A fitted model's guesses for possibly hypothetical materials (not first-principles results):

- Ba2(VO3)(OH)3 [P-62m]: ML-HSE06 high-frequency relative permittivity 3.04
- SiP2 [Pbam], C dopant on a P site: ML-r2SCAN+rVV10 with HSE06 band edges (remark: further charges may be stable) acceptor ionization energy (0/1-) 0.72 eV
- largely disordered Ca3Mo on amorphous HfSiO4: ML-r2SCAN (remark: a learned potential made the glass; this method failed a lab check) eWF 3.60 eV
- As18S31Si9Te42 glass: ML-HSE06 (remark: a learned potential made the glass) estimated band gap (tail states excluded) 1.75 eV
- In35Sb42Ta23 glass: ML-r2SCAN+rVV10 (remark: a learned potential made the glass) formation energy 0.10 eV per atom
- IrSF [P4_1]: ML-DD-RSH-CAM with spin-orbit coupling estimated bandgap 2.19 eV
- InGaAs (In content 18.75%)/AlAsP (P content 31.25%) interface (substrate: AlAs0.8125P0.1875(001)): ML-HSE06 + spin-orbit coupling (remark: this method failed a lab check) CBO (AlAs0.6875P0.3125 relative to In0.1875Ga0.8125As) 0.12 eV
- ZrNi/InP(100) metal-semiconductor junction: ML-r2SCAN with HSE06 band edges (remark: this method failed a lab check) electron Schottky barrier 0.25 eV